Within ML-HSE, antisite W on the La sublattice in lanthanum tungsten oxide La6WO12 (space group R-3) (remark: further charges may be stable) is found to have an ε(+1/0) − E_v of 3.78 eV.
The (22-1) surface plane of Ge6S4Te2Y15 (space group C2) was studied in ML-r²SCAN, where its E_surf equals 0.93 J m-2.
Within ML-r2SCAN+rVV10, the (110) surface plane of iron molybdenum oxide Fe2MoO6 (space group P4_2/mnm) is found to have an E_surf of 0.79 J m-2.
Within ML-r²SCAN, amorphous Fe64Zr22Hf10Si4 oxynitride with 46% N (remark: a learned potential made the glass) is found to have a static dielectric constant ε_0 of 20.9.
Mg substituting for In in lanthanum indium oxide La3InO6 (space group Cmc2_1) was studied in ML-HSE (remark: further charges may be stable), where its ε(+1/0) − E_v equals 0.60 eV.
Within an ML model of a learned potential, amorphous Si15.8La11.3Ta10.5O37.4N25 is found to have a mass per unit volume of 5.71 g/cm^3.
amorphous Ge66Ga21Zn13 oxide was studied in ML-r²SCAN (remark: a learned potential made the glass), where its static dielectric constant ε_0 equals 8.3.
Within ML-r²SCAN, PrTaO4 (space group C2/c) is found to have an α_V/3 at 300 K of 10.1 ×10⁻⁶ K⁻¹.
Pr2S8Si2Sr (space group Cc) was studied in ML-r²SCAN (remark: 4f levels left out), where its predicted E_g equals 3.06 eV.
Within ML-r2SCAN+rVV10 with HSE06 band edges, Im-3m Fe(110) on Pnma SrSnO3(001), fit 2 (remark: this method failed a lab check) is found to have an n-type SBH of -0.11 eV.
Within an ML model of a learned potential, amorphous Si47Y26Sr19Ti8 oxide is found to have a mass per unit volume of 3.63 g/cm^3.
Nb2RhIrSn2 (space group Pm) was studied in ML-HSE, where its predicted E_g equals 1.18 eV.